# Predictions of a model fitted to DFT for possibly hypothetical materials

With ML-DFT-r2SCAN, we obtain for amorphous SiO2/HfO2 with a mixed-oxide dipole layer (75% Sc, 25% Ce) (remark: a learned potential made the glass; this method failed a lab check; the HfO2 is largely crystalline) a ΔVt of -0.304 V.
Calculations on LaTi on a-SiO2 with ML-DFT-r2SCAN (remark: a learned potential made the glass; this method failed a lab check) yield an effective work function of the metal on the dielectric of 3.08 eV.
With ML-r2SCAN+U, we obtain for the cobalt aluminum sulfide Co5AlS8 (R-3m) a valence-band hole effective mass of 1.95 m₀.
Calculations on La6Zn2O6Te2Se3 (Imm2) with ML-DFT-r2SCAN yield a valence-band hole effective mass of 0.65 m₀.
Calculations on the iron rhenium nitride FeRe3N (P6122) with ML-DFT-HSE06 yield an estimated electronic band gap of 0.00 eV.
With ML-DFT-r2SCAN, we obtain for the (103) surface of Bi5Mn (P4/mmm) an electron work function of 4.08 eV.
With ML-DFT-r2SCAN, we obtain for Ba3P6O6N8 (P-3) an ε(0) of 10.3.
With ML-r2SCAN+rVV10, we obtain for amorphous Sn59In19Si14Zn8 oxide (remark: a learned potential made the glass) a density of 6.02 g/cm³.
Calculations on the Li-Cr-Pt-Rh compound Li6Cr3PtRh4 (C2) with ML-r2SCAN+rVV10 yield a bulk elastic modulus of 99 GPa.
Calculations on Ca4Te3Se (P-4m2) with ML-r2SCAN+rVV10 yield an estimated electronic band gap of 2.93 eV.
Calculations on the La-Pd-Ga compound La3PdGa3 (P4/nmm) with ML-DFT-r2SCAN yield a G-modulus of 21.3 GPa.
Calculations on the (201) surface of ZrNbSi2 (P4/mbm) with ML-DFT-r2SCAN yield an electron work function of 4.19 eV.
Calculations on Pt2BiTe2 in bilayer form with ML-r2SCAN+rVV10 (remark: this method failed a lab check) yield a reversible work of separation per unit interface area of 0.576 J m⁻².
Calculations on PrYAg2O4 (R-3m) with ML-DFT-HSE06 (remark: 4f levels left out) yield an estimated electronic band gap of 3.74 eV.
With ML-DFT-r2SCAN, we obtain for a dilute Al dopant in Cu (copper) a ΔH_sol (elemental solute reference) of -0.76 eV.
Calculations on the BeCo/Si(110) interface with ML-DFT-r2SCAN yield an interfacial energy of -0.30 J m⁻².